A machine-learned model estimated all of the following values to approximate the stated functional; they are not calculations or measurements. Some random noise has been added.

The total cluster binding energy that surrogate HSE06 assigns to the dopant-decorated vacancy MgS3V in silicon (remark: all defects neutral) is about 9.57 eV.
The surrogate HSE06 number for the pairwise binding energy of a single As atom replacing Ge paired with an extra Cu atom between lattice sites at nearest-neighbour distance in Ge (remark: all defects neutral) is about 0.53 eV.
With surrogate HSE06, the pair dissociation energy (energy needed to split the neutral pair into isolated neutral defects) for a pair of adjacent defects in bulk 2H-WSe2 comprising Ba occupying one W site and substitutional Bi on the Se site is 0.3 eV.
Within surrogate r2SCAN+rVV10, the work of separation after relaxation for the Al(111)-on-molybdenum disilicide-type MoSi2(101) interface carrying 4.9 C atoms per square nanometre (remark: this method has passed no lab check, and failed one on pairs that react) comes to 2.7 J/m2.
The surrogate r2SCAN prediction for the relaxed work of adhesion of an overlayer of Cu(001) on aluminium diboride-type MgB2(10-11) with Zr at an areal density of 12.4 nm^-2 at the buried interface (remark: not checked against measurements) is 3.13 J/m2.
With the surrogate HSE06 functional, the pair dissociation energy (energy needed to split the neutral pair into isolated neutral defects) for a pair of adjacent defects in SiGe (F-43m) comprising the W-on-Ge substitution and As substituting for Si works out to 1.5 eV.
Surrogate r2SCAN interface segregation energy (lowest-energy interface site minus semiconductor bulk site) for interstitial O at the Si(110) face beneath a layer of Na (bcc) (remark: an idealized interface): about -1.7 eV.
Result for the Ta2Ni/Si(001) interface with one Ti atom in an interstitial position (remark: an idealized interface), surrogate r2SCAN level, segregation energy (negative when the best interface site is more stable than a site inside the semiconductor): -1.7 eV.
